Machine-learning estimates, not calculations

Crystal, Method, Remark, Work of separation [J/m²]
film of K(110) on Ti-terminated Ti5Si3(0001), ML-estimated r2SCAN+rVV10, "this method has passed no lab check, and failed one on pairs that react", 0.83
Cr2AlC(0001) (P63/mmc) on top of YB2(11-20) (P6/mmm), ML-estimated r2SCAN+rVV10, -, 3.73
TiIr3(100) (Pm-3m) on top of ThSe(100) (Fm-3m), ML-estimated r2SCAN+rVV10, -, 3.26
MoGe2(001) (Pnma) on top of TiSe2(0001) (P-3m1), ML-estimated r2SCAN+rVV10, -, 1.4
Xe(100) (Fm-3m) on top of Sr2In2O5(100) (Ima2), ML-estimated r2SCAN+rVV10, -, 0.2
Pm-3m YPd3(110) on Pnma LaGaO3(100), ML-estimated r2SCAN+rVV10, this method failed a lab check: work of separation, 2.17
P63/mmc Pm(0001) on Pm-3m YZn(110), ML-estimated r2SCAN+rVV10, -, 2.14
film of Au(001) on β-gallia-structured Al2O3(100), ML-estimated r2SCAN+rVV10, this method failed a lab check: a work of adhesion's change between two substrates, 0.54